Learned estimates of DFT results:

BaSrCa$_{2}$S$_{4}$(10$\bar{1}$4) slab [R$\bar{3}$m], from the bulk band edges by ML-r2SCAN meta-GGA → ionisation energy 4.72 eV
BaP10 [Cmc21], (310) surface by ML-r2SCAN meta-GGA → γ$_{surf}$ 0.38 J/m²
Cd solute in Ta at 700 K by ML-r2SCAN meta-GGA → ΔG$_{seg}$ (bulk → GB) -0.41 eV
β-Al$_{1.5}$In$_{0.25}$Ga$_{0.25}$O$_{3}$/β-Al$_{1.25}$In$_{0.25}$Ga$_{0.5}$O$_{3}$ heterojunction, pseudomorphic on β-Al$_{1.25}$Ga$_{0.75}$O$_{3}$(001) by an ML model of a dielectric-dependent hybrid + SOC (remark: this method failed a lab check) → valence band offset (β-Al$_{1.5}$In$_{0.25}$Ga$_{0.25}$O$_{3}$ relative to β-Al$_{1.25}$In$_{0.25}$Ga$_{0.5}$O$_{3}$) -0.08 eV
Re3La on amorphous Al2O3 with 4.5 O/nm² between them by ML-r2SCAN meta-GGA (remark: a learned potential made the glass) → ideal work of separation with unrelaxed surfaces 2.41 J/m²
ZrOs2 on 4H-SiC(000-1) by ML-r2SCAN meta-GGA → specific interface energy γ$_{i}$ 1.12 J/m²
Pnma SrHfO$_{3}$(101)/P2/c InTaO$_{4}$(010) heterojunction by ML-r2SCAN+rVV10 with HSE06 band edges → valence band offset (SrHfO$_{3}$ relative to InTaO$_{4}$) 0.69 eV
La$_{4}$ReSi$_{5}$O$_{18}$(1$\bar{1}$0) slab [P1] by ML-DFT (PBEsol) → γ$_{surf}$ 0.80 J/m²
Hf2MoPd [R32] by ML-r2SCAN meta-GGA → shear modulus 67 GPa
amorphous Se$_{62}$Sb$_{36}$Si$_{2}$ by ML-r2SCAN+rVV10 (remark: a learned potential made the glass) → E 18.7 GPa
Y$_{10}$NbTe$_{8}$Au$_{4}$ [R$\bar{3}$m] by ML-r2SCAN meta-GGA → ħω_p 1.89 eV
F solute in Ir at 550 K by ML-r2SCAN meta-GGA → ΔG$_{seg}$ (bulk → GB) -1.56 eV
BaB3O5(OH) [Imm2] by ML-r2SCAN meta-GGA (remark: without LO-TO splitting) → highest Γ-point phonon frequency 3458 cm-1
LiRhICl$_{3}$ [Pmn2$_{1}$] by ML-r2SCAN+rVV10 → formation energy from the elements -1.14 eV/atom
Amm2 BaTiO$_{3}$(100)/Fd$\bar{3}$m MgAl$_{2}$O$_{4}$(110) heterojunction, lattice match 2 by ML-r2SCAN+rVV10 with HSE06 band edges → valence band offset (BaTiO$_{3}$ relative to MgAl$_{2}$O$_{4}$) 0.76 eV
BaMg$_{2}$Ta$_{8}$Zn$_{7}$Sn [P$\bar{1}$] by ML-r2SCAN meta-GGA → ħω_p 2.52 eV
a-SiO$_{2}$/yttrium oxide/a-HfO$_{2}$ heterostructure by ML-r2SCAN meta-GGA (remark: a learned potential made the glass; this method failed a lab check; the HfO2 is largely crystalline) → ΔV$_{th}$ -0.389 V
Cu$_{3}$Au(111) contact to single-layer ZrNCl by ML-r2SCAN+rVV10 with HSE06 band edges (remark: this method failed a lab check) → Schottky barrier height for electrons 0.23 eV
amorphous Si67Sr18Al15 oxide by ML-r2SCAN with HSE06's shift (remark: a learned potential made the glass; this method failed a lab check) → estimated Tauc gap 6.63 eV
SbPdF$_{4}$ [C2/m], temperature: 300 K by ML-r2SCAN meta-GGA → isotopically pure lattice thermal conductivity 1.62 W/m·K
Cu(110) contact to single-layer α-In$_{2}$Se$_{3}$ (tetrahedral In down) by ML-r2SCAN+rVV10 with HSE06 band edges (remark: this method failed a lab check) → Schottky barrier height for electrons 0.17 eV
MgFe6Sn6 [P6/mmm], (0001) surface by ML-RPBE → RPBE E$_{ad}$(CH$_{3}$) 0.62 eV
AlAs$_{0.6875}$P$_{0.3125}$/Ge$_{0.875}$Sn$_{0.125}$ heterojunction, pseudomorphic on ZnS$_{0.4}$Te$_{0.6}$(110) by ML-HSE06 + SOC (remark: this method failed a lab check) → valence band offset (AlAs$_{0.6875}$P$_{0.3125}$ relative to Ge$_{0.875}$Sn$_{0.125}$) -1.32 eV
Rb2CuUBr6 [P21/c] by ML-r2SCAN+U → conduction-band effective mass 1.63 m_e
Tl$_{2}$NiMo$_{2}$S$_{8}$·2H$_{2}$O [P$\bar{1}$] by ML-r2SCAN meta-GGA → hole effective mass m$_{h}$* 3.5 m_e
PbY on amorphous HfO2 by ML-r2SCAN meta-GGA (remark: a learned potential made the glass; this method failed a lab check) → effective workfunction Φ$_{eff}$ 3.31 eV
BaCa$_{2}$MgRh [P4/mmm] by ML-r2SCAN meta-GGA → shear modulus 16.4 GPa
amorphous SiO$_{2}$/HfO$_{2}$ gate stack with 75% Pr–25% Sn oxide dipole layer by ML-r2SCAN meta-GGA (remark: a learned potential made the glass; this method failed a lab check; the HfO2 is largely crystalline) → ΔV$_{th}$ -0.490 V
monolayer PdS2 on MoSi2(110) by ML-r2SCAN+rVV10 → work of separation without relaxation 1.56 J/m²
Ge solute in hcp Co at 600 K by ML-r2SCAN meta-GGA → ΔG$_{seg}$ (bulk → GB) -0.29 eV
CuSe2 on CdSe(000-1) by ML-r2SCAN with HSE06 band edges (remark: this method failed a lab check) → Schottky barrier height for electrons 0.68 eV
Pa8SbC3I2Cl6 [R-3m] by ML-r2SCAN+U+rVV10 → ħω_p 1.12 eV